Neural-network predictions for possibly hypothetical materials

[ML-DFT (r2SCAN)] amorphous Zr38Y27Zn35 (remark: a learned potential made the glass; the modulus is about 15% above a fully relaxed glass's): modulus of elasticity = 61 GPa